Output of a DFT surrogate (not first-principles results)

ML-r2SCAN gives Al1 Ca2 Ir1 Ru1 (Imm2) a resistivity–mean free path product (ρλ) of 16 ×10⁻¹⁶ Ω m².
ML-r2SCAN gives Cr1 Ge3 S1 (P6_3/mmc) a vibrational Helmholtz energy A_vib at 200 K of 12 meV/atom.
ML-r2SCAN+U predicts that CaNbO4 (C2/c) has a pressure coefficient of the band gap dE_g/dP of -10 meV/GPa.
ML-r2SCAN predicts that Al2 Ga7 Pd1 Ti4 Zn2 (Cmmm) has an energy of cohesion of 3.8 eV/atom.
ML-r2SCAN predicts that Ga3 Pd1 Ta2 (P6_3/mmc) has a Fermi-level density of states of 0.27 per eV per atom.
ML-r2SCAN predicts that Ga1 Ge2 Rh1 (Cmcm) has an energy of cohesion of 4.3 eV/atom.
ML-HSE06 predicts that C16H23P3O6 (P1) has a predicted direct band gap of 5.5 eV.
ML-r2SCAN gives Al2 Pd4 Si1 Sn3 Sr6 (Pmm2) an energy of cohesion of 3.8 eV/atom.
ML-r2SCAN with HSE06 band edges gives VIr on AlGaN2(0001) (remark: this method failed a lab check) a p-type Schottky barrier height of 2.4 eV.
ML-r2SCAN gives As4 Ca1 Cd1 O14 Sr2 (R-3c) a vibrational Helmholtz energy A_vib at 1000 K of -237 meV/atom.
ML-r2SCAN gives C3 Hf2 Ti1 (C2/m) an imaginary part of the dielectric constant at a wavelength of 633 nm of 15.
ML-r2SCAN predicts that Hf3Pd4Bi4 (I-42m) has a largest shear piezoelectric modulus d of 1.7 pC/N.
ML-r2SCAN gives Fe1 In8 S16 Zn3 (R3m) a m* of holes parallel to the (001) plane of 9 m₀.
ML-r2SCAN predicts that In1 Sc1 Si2 (Fm-3m) has an elastic stiffness C44 of 40 GPa.
ML-r2SCAN gives Ti2 V1 Zr6 (P-1) an ε2 at 1.5 eV excluding the intraband (Drude) term of 31.
ML-r2SCAN predicts that Ag2 Ba1 O8 S2 (C2/c) has a predicted change in the smallest direct energy gap per unit volumetric strain of -1.3 eV.